Estimates, from a fitted model

For each compound: ML-estimated band gap [eV]; ML-estimated high-frequency dielectric constant; ML-estimated static dielectric constant; ML-estimated thermal conductivity k [W/(m K)]; ML-estimated formation enthalpy [eV/at.]
CaNbN0.8F0.2O2, 2.30 5.7 40.7 2.7 -2.67
MoAu2Br8 (molybdenum gold bromide), 1.71 5.7 7.4 0.58 -0.40
SrSiAg2O4, 2.54 3.79 11.4 1.4 -2.09
Ca2DyNbO6, 3.93 4.22 27.5 2.2 -3.42
Mg0.21Cd0.79Se, 2.18 5.6 8.9 3.0 -0.87
Ga3SiAg2.76Li0.24Se8, 2.24 6.6 10.0 0.56 -0.57
Cs0.55InAg0.4Te0.4S1.6, 1.98 5.2 10.5 0.44 -0.81
K0.6Na0.4EuH3 (potassium sodium europium hydride), 1.87 4.54 9.9 3.2 -0.53
Cu2CrTeO7, 1.48 5.8 14.8 4.0 -1.29
Al3As2P, 2.16 7.9 10.1 32 -0.68
RbCuHfO3 (Cmcm), 3.07 3.65 12.1 1.8 -2.49
Cr3AsO6 (No. 5), 2.49 4.72 10.6 4.3 -2.07
Rb2Si3Bi2S10, 2.11 5.8 16.9 0.68 -0.84
HgO0.56S0.44 (No. 216), 1.39 7.2 18.3 1.3 -0.41
Ag2Bi2S3F2, 1.45 8.8 69 0.52 -0.87
Sm3W0.95Te0.05O6Cl3, 3.55 4.34 18.0 1.4 -3.08
Cd1.92Fe0.08SO6H2, 4.28 2.89 9.2 2.1 -1.43
K2Ge3PbSe8, 1.88 6.3 14.1 0.63 -0.63
CsTm2Sc2MnO10, 1.59 4.30 16.5 2.1 -3.10
La2Mo4O11 (lanthanum molybdenum oxide), 0.89 5.9 23.0 4.1 -2.60
Cs2Pd2SeBr4, 1.80 4.26 7.1 0.59 -1.10
BeSb (beryllium antimonide), 0.67 16.3 19.6 15 -0.03
Cu2Hg0.8Cd0.2GeS4, 1.44 8.0 12.8 1.3 -0.41
Mg2Ge13Bi6Te21Se4, 0.52 24.2 72 0.60 -0.31
Rb2GeTe3, 1.20 5.2 8.2 0.70 -0.75
NaTiAsO5, 3.34 3.61 18.3 3.1 -2.34
Hf0.4Ti0.6Se2 (hafnium titanium selenide), 0.24 13.4 60 2.8 -1.30
AuEuPSe4, 1.87 7.5 12.5 0.9 -0.80
CuGa0.37In0.63Se2 (copper gallium indium selenide), 1.20 8.0 11.5 3.4 -0.54
Sn0.44Ca0.56Se, 1.15 10.2 33.6 1.0 -1.39
BaTi2Nb2SO12, 2.83 4.54 42.1 1.6 -2.82
Zn0.85Cu0.15O (zinc copper oxide), 2.82 3.98 9.0 10 -1.65